Calculated results with some random noise added

With approximate HSE06, we obtain for a substitutional lanthanum impurity at the hafnium site in ferroelectric orthorhombic HfO2 (remark: the host may rearrange around La_Hf(+1); the host may rearrange around La_Hf(+2)) a trap level Et − Ev (+/2+) of 0.09 eV.